compound, space group, system, theory, remark, result
monoclinic Cr₂RhSe₄, Cm, -, ML-r2SCAN, -, modulus of rigidity (G) 40.6 GPa
tetragonal CsAg₅Te₃, P4₂/mnm, point defect F_Te, ML-HSE06, further charges may be stable, E(0/+) - E_VBM 0.50 eV
amorphous B₂O₃-SiO₂-Al₂O₃-CaO (molar ratio 38.7:49.6:7.3:4.4), -, -, ML-r2SCAN with HSE06's shift, a learned potential made the glass; this method failed a lab check, predicted Tauc gap 7.66 eV
monoclinic Ho₂TiO₅, C2/c, (101̄) face, ML-RPBE, -, E_ad of H using RPBE 0.78 eV
BaYOF3, P4/nmm, (101) surface, ML-r2SCAN, -, surface energy 0.59 J/m2
orthorhombic YFe₄Si₂, Pnnm, "neutral point defect V_Fe, in the iron-rich limit", ML-r2SCAN, -, ΔE_f 1.68 eV
Na2SeS4, Pnma, "Na migration by the vacancy mechanism, charge: 1, path: the easiest", ML-HSE06 on a learned potential's paths, -, activation barrier for hopping 0.37 eV
BaWO4, C2/m, interstitial H, "an ML model of the study of a defect (r2SCAN, against HSE06's band edges)", further charges may be stable, ΔE_f of the defect at midgap under optimal growth conditions for its formation 0.68 eV
WOsSe4, P-6m2, -, ML-r2SCAN, -, ε_∞ (r2SCAN) 12.4
trigonal CaCdSe₂, P3m1, "point defect V_Ca, under the most favorable growth conditions for the defect", ML-r2SCAN+rVV10 with HSE06 band edges, further charges may be stable, defect formation enthalpy with the Fermi energy at midgap 1.56 eV
cubic CrCo₄Se₈, F4̄3m, -, ML-r2SCAN, -, plasma frequency 1.66 eV
I4̄2d AgGaSe₂ (103)/I4̄ Cu₂ZnSnS₄ (100) heterostructure, -, -, ML-r2SCAN+rVV10 with HSE06 band edges, -, ΔE_v (film relative to the substrate) -0.11 eV
hexagonal LaV₃O₉, P6₃/m, -, ML-r2SCAN, without LO-TO splitting, highest-frequency Γ mode without LO–TO splitting 1019 cm-1
orthorhombic K₂CuP, Cmcm, (100) face, ML-r2SCAN+rVV10, -, ionization energy 1.42 eV
TiNbSbO6, P1, -, ML-r2SCAN, without LO-TO splitting, highest-frequency Γ mode without LO–TO splitting 878 cm-1
orthorhombic Tl₃H₃₅C₃₀O₈, Iba2, -, ML-r2SCAN, -, high-frequency dielectric constant ε_∞ 2.84